ZnGeP$_2$ (zinc germanium phosphide) [I$\bar{4}$2d], Ge$_{\mathrm{Zn}}$ center, at the allowed chemical potentials that minimize its formation energy by ML-r²SCAN with HSE06 band edges (remark: further charges may be stable) → formation energy with Fermi level at valence band top (charge -1) 3.82 eV
YScMoO$_6$ [P$\bar{3}$1c] by ML-r²SCAN → refractive index 2.23
Ag$_3$VS$_4$ [Pmn2$_1$] by ML-r²SCAN + spin-orbit coupling → valence spin splitting 0.51 meV
C$_{12}$Fr$_{10}$Cl$_3$NO$_3$S [P2$_1$/m] by ML-r²SCAN+rVV10 → density 5.36 g/cm³
Mg$_2$ZnP$_2$ [Cmc2$_1$] by ML-r²SCAN+rVV10 shifted to the HSE06 gap → onset of direct absorption at 10 per μm 3.15 eV
Fe$_9$O$_{14}$(100) surface [P2$_1$/c] by ML-r²SCAN → predicted gap at face 0.77 eV
FeCu$_{14}$Al [P4/mmm] by ML-r²SCAN → spin polarisation of current 28 %
Tl2CeAg2Se4 [C2/m] by ML-r²SCAN+rVV10 → distance to the next conduction band of its spin 0.00 eV
Ca$_2$Mn$_{17}$ [R$\bar{3}$m] by ML-r²SCAN → net moment 0.003 μB per atom
Cs$_7$RbTl$_{16}$In$_8$F$_{48}$ [Pmm2] by ML-r²SCAN + spin-orbit coupling → valence spin splitting coefficient α 0.0838 eV Å
ScGe$_2$TaO$_8$ [I$\bar{4}$m2] by ML-r²SCAN → largest shear thickness coupling k2 2.1 %
Ag$_8$Mn$_2$Ga [C2/m] by ML-r²SCAN → least unscreened plasma energy over polarisations 4.81 eV